Estimates for ideal, clean interfaces

Q: What does estimated r2SCAN+rVV10 give for Co₂Al₉(101)/TiS₂(0001) (remark: this method failed a lab check: work of separation)?
A: The interfacial work of separation is 1.63 J/m^2.

Q: What does estimated r2SCAN+rVV10 give for TaN(101̄1) (P6̄2m)/CaMnO₃(010) (remark: this method failed a lab check: work of separation)?
A: The interfacial work of separation is 2.92 J/m^2.

Q: What does estimated r2SCAN+rVV10 give for Mg(101̄0)/Ga(100)?
A: The interfacial work of separation is 1.39 J/m^2.

Task: estimate the estimated r2SCAN+rVV10 result for KI(100)/BaNiO₃(112̄0).
Answer: interfacial work of separation 0.61 J/m^2

Task: estimate the estimated r2SCAN+rVV10 result for RbTmS₂(101̄4)/CuCrO₂(11̄02).
Answer: interfacial work of separation 0.83 J/m^2

Q: What does estimated r2SCAN+rVV10 give for Pd(001) on Y-ended YB2(11−21) (aluminium diboride structure) (remark: this method has passed no lab check, and failed one on pairs that react)?
A: The interfacial work of separation is 3.67 J/m^2.

Task: estimate the estimated r2SCAN+rVV10 result for P63/mmc Mg(10-11) on P-3m1 TiSe2(0001).
Answer: interfacial work of separation 1.22 J/m^2

Q: What does estimated r2SCAN+rVV10 give for W₂C(010)/NiAs(101̄0)?
A: The interfacial work of separation is 2.91 J/m^2.

Task: estimate the estimated r2SCAN+rVV10 result for Ru(101̄1)/ZrSiSe(001).
Answer: interfacial work of separation 1.97 J/m^2

Task: estimate the estimated r2SCAN+rVV10 result for SrHg(110)/rhombohedral Ga₂O₃(011̄2) (remark: this method failed a lab check: work of separation).
Answer: interfacial work of separation 1.67 J/m^2

Task: estimate the estimated r2SCAN+rVV10 result for NaRhO₂(101̄4)/SnSb₂Te₄(0001).
Answer: interfacial work of separation 0.65 J/m^2

Task: estimate the estimated r2SCAN+rVV10 result for Cu₂SnTe₃(101)/YOF(0001) (remark: this method failed a lab check: work of separation).
Answer: interfacial work of separation 0.26 J/m^2

Task: estimate the estimated r2SCAN+rVV10 result for IrO₂(101)/SrMnO₃(111) (remark: this method failed a lab check: work of separation).
Answer: interfacial work of separation 2.3 J/m^2

Task: estimate the estimated r2SCAN+rVV10 result for CuAu(001)/CaHBr(001) (remark: this method failed a lab check: work of separation).
Answer: interfacial work of separation 0.38 J/m^2

Task: estimate the estimated r2SCAN+rVV10 result for F-43m NiMnSb(110) on Fd-3m Ge(100) (remark: this method failed a lab check: work of separation).
Answer: interfacial work of separation 2.04 J/m^2

Q: What does estimated r2SCAN+rVV10 give for Fm-3m Yb(111) on Pm-3m VIr3(100)?
A: The interfacial work of separation is 3.32 J/m^2.

Task: estimate the estimated r2SCAN+rVV10 result for P6/mmm HfB2(11-20) on P42/mnm MoO2(001).
Answer: interfacial work of separation 3.04 J/m^2

Task: estimate the estimated r2SCAN+rVV10 result for Ta₂Ni(110)/ZnTiO₃(0001) (remark: this method failed a lab check: work of separation).
Answer: interfacial work of separation 3.62 J/m^2

Task: estimate the estimated r2SCAN+rVV10 result for ZrSi(111)/TiRu(110).
Answer: interfacial work of separation 3.67 J/m^2

Q: What does estimated r2SCAN+rVV10 give for V₈N(100)/NbO(110)?
A: The interfacial work of separation is 3.25 J/m^2.

Q: What does estimated r2SCAN+rVV10 give for Au(110)/YGe₃(010)?
A: The interfacial work of separation is 3.11 J/m^2.

Task: estimate the estimated r2SCAN+rVV10 result for the Ce(111)–ZrO2-terminated cubic perovskite-type BaZrO₃(001) interface (remark: this method failed a lab check: a work of adhesion's change between two substrates).
Answer: interfacial work of separation 1.58 J/m^2

Q: What does estimated r2SCAN+rVV10 give for Ti₃AlC₂(0001)/fcc Co(111)?
A: The interfacial work of separation is 5.04 J/m^2.

Q: What does estimated r2SCAN+rVV10 give for the Pb(001)–Ti-terminated 312 MAX-type Ti₃AlC₂(0001) interface (remark: this method has passed no lab check, and failed one on pairs that react)?
A: The interfacial work of separation is 2.47 J/m^2.

Task: estimate the estimated r2SCAN+rVV10 result for Cu₂SnTe₃(010)/NbGe₂(0001).
Answer: interfacial work of separation 1.29 J/m^2

Q: What does estimated r2SCAN+rVV10 give for SrTiO₃(100)/Li₂O(111)?
A: The interfacial work of separation is 1.7 J/m^2.

Task: estimate the estimated r2SCAN+rVV10 result for the W(110)–orthorhombic perovskite-type LaInO₃(010) interface (remark: this method failed a lab check: a work of adhesion's change between two substrates).
Answer: interfacial work of separation 2.87 J/m^2

Q: What does estimated r2SCAN+rVV10 give for Nb₃Si₂(100)/Pd₂Ge(101̄0)?
A: The interfacial work of separation is 4.53 J/m^2.

Task: estimate the estimated r2SCAN+rVV10 result for P41212 Ti5Si4(101) on P21/c Ag2SiS3(001) (remark: this method failed a lab check: work of separation).
Answer: interfacial work of separation 1.75 J/m^2

Q: What does estimated r2SCAN+rVV10 give for Sc₅Si₃(101̄0)/TbZn(110)?
A: The interfacial work of separation is 2.37 J/m^2.

Q: What does estimated r2SCAN+rVV10 give for InBi(001)/V₂AlC(0001)?
A: The interfacial work of separation is 1.93 J/m^2.

Q: What does estimated r2SCAN+rVV10 give for Ra(110)/Cr₃C(010)?
A: The interfacial work of separation is 1.73 J/m^2.